PdS bilayer by ML-r²SCAN+rVV10 (remark: this method failed a lab check) → W$_{sep}$ 0.50 J/m²
bilayer NiI2 by ML-r²SCAN+rVV10 (remark: this method failed a lab check) → W$_{sep}$ 0.23 J/m²
SrCNSCl(H$_{2}$O) bilayer by ML-r²SCAN+rVV10 (remark: this method failed a lab check) → W$_{sep}$ 0.56 J/m²
InAlSe$_{3}$ bilayer by ML-r²SCAN+rVV10 (remark: this method failed a lab check) → W$_{sep}$ 0.25 J/m²
LaGeSe$_{3}$ bilayer by ML-r²SCAN+rVV10 (remark: this method failed a lab check) → W$_{sep}$ 0.29 J/m²
CrNbS$_{4}$ bilayer by ML-r²SCAN+rVV10 (remark: this method failed a lab check) → W$_{sep}$ 0.34 J/m²
AgAlP$_{2}$Se$_{6}$ bilayer by ML-r²SCAN+rVV10 (remark: this method failed a lab check) → W$_{sep}$ 0.26 J/m²
TcTe$_{2}$ bilayer by ML-r²SCAN+rVV10 (remark: this method failed a lab check) → W$_{sep}$ 0.33 J/m²
NbSeS bilayer by ML-r²SCAN+rVV10 (remark: this method failed a lab check) → W$_{sep}$ 0.37 J/m²
bilayer SnTe2O6 by ML-r²SCAN+rVV10 (remark: this method failed a lab check) → W$_{sep}$ 0.53 J/m²
two-layer phosphorus by ML-r²SCAN+rVV10 (remark: this method failed a lab check) → W$_{sep}$ 0.37 J/m²
VCl$_{2}$ bilayer by ML-r²SCAN+rVV10 (remark: this method failed a lab check) → W$_{sep}$ 0.20 J/m²